# Predictions of a model fitted to DFT for known or invented materials (not calculations)

We ran ML-HSE06 on Al replacing Mg (AlMg) in ordered Mg0.8Cd0.2S (space group I-4m2) (remark: further charges may be stable) and found that its charge-state transition level (+/0) referenced to the VBM is 3.68 eV.
We ran an ML model of the study of adsorption in HSE06+D4 (starting from r2SCAN+rVV10's structures) on the (140) facet of Sr4Lu3O7(BO3) (space group Amm2) and found that its O adsorption energy (HSE06+D4) is 1.22 eV.